Machine-learning estimates, not calculations

When I-42d AgGaTe2(110) on I41/a CaWO4(101) is calculated with surrogate r2SCAN+rVV10, the work of separation per unit area is 0.38 J/m².